Rough figures, taken from calculations and perturbed at random

H migration by the interstitial mechanism in ZrO2 (P42/nmc) (tetragonal, charge +1) was studied in approximate r²SCAN, where its migration barrier (in all three dimensions) equals 0.2 eV.

Pt migration by the interstitial mechanism in BeO (P63mc) (wurtzite, charge 0) was studied in approximate r²SCAN, where its migration barrier (within the (0 0 1) plane) equals 1.41 eV.

O migration by the interstitial mechanism in ZrN (Fm-3m) (rock-salt) was studied in approximate r²SCAN, where its migration barrier (in all three dimensions) equals 2.22 eV.

P diffusing interstitially in hafnium silicate (HfSiO$_4$) (I4$_1$/amd) (zircon-type, -1 charge state) was studied in approximate r²SCAN, where its migration barrier (along [0 0 1]) equals 0.63 eV.

O-vacancy-assisted migration of O-site S in lanthanum oxide (La$_2$O$_3$) (P-3m1) (hexagonal, +2 charge state) was studied in approximate r²SCAN, where its migration barrier (within the (0 0 1) plane) equals 1.72 eV.

Zr diffusing interstitially in ordered In$_{0.5}$Ga$_{0.5}$As (P-4m2) (ordered zinc-blende, +2 charge state) was studied in approximate HSE, where its migration barrier (within the (0 0 1) plane) equals 1.07 eV.

Within approximate r²SCAN, Co migration by the interstitial mechanism in LiTaO3 (R3c) (rhombohedral, charge +3) (remark: At the highest saddle the closed shell isn't the lowest electronic state; If the spin changes on the way, to 2 unpaired electrons, the barrier in r2SCAN could be as low as 1.93 eV; If the spin changes on the way, to 2 unpaired electrons, the barrier in HSE06 could be as low as 1.76 eV; If the spin changes on the way, to 4 unpaired electrons, the barrier in r2SCAN in the smaller cell could be as low as 2.35 eV) is found to have a migration barrier (in all three dimensions) of 2.81 eV.

Ti-vacancy-assisted migration of Ti-site Ag in titanium nitride (TiN) (Fm-3m) (rock-salt) was studied in approximate r²SCAN, where its migration barrier (in all three dimensions) equals 2.72 eV.